Estimates for ideal, clean interfaces

compound  functional  remark  W_sep [J/m^2]
α-Pt2Si (100)/rhombohedral CsICl2 (01-12) junction  estimated r²SCAN+rVV10  this method failed a lab check: work of separation  0.51
cubic TiN (100)/Heusler Co2MnGe (100) junction  estimated r²SCAN+rVV10  -  3.16
R-3m KYS2(10-14) on P21/c As2Se3(010)  estimated r²SCAN+rVV10  -  0.38
tetragonal CoGa3 (111)/hexagonal WSe2 (0001) junction  estimated r²SCAN+rVV10  this method failed a lab check: work of separation  0.63
anti-ThCr2Si2-type Gd2BiO2 (101)/hexagonal Zr5Si3 (0001) junction  estimated r²SCAN+rVV10  -  2.3
cubic ScAl3 (110)/fcc Al (100) junction  estimated r²SCAN+rVV10  -  2.32
rhombohedral Ni3Se2 (10-11)/trigonal PtS2 (0001) junction  estimated r²SCAN+rVV10  this method failed a lab check: work of separation  0.69
Im-3m Li(100) on P213 ZrOS(100)  estimated r²SCAN+rVV10  this method failed a lab check: work of separation  2.06
cubic Co2MnGa (110)/orthorhombic LaRh (010) junction  estimated r²SCAN+rVV10  -  2.58
bcc Li (111)/hexagonal MgB2 (0001) junction  estimated r²SCAN+rVV10  -  4.01
C2/c Cu6Sn5(001) on P4/mmm FePt(001)  estimated r²SCAN+rVV10  -  3.39
cubic LaH2 (110)/cubic VN (100) junction  estimated r²SCAN+rVV10  -  1.61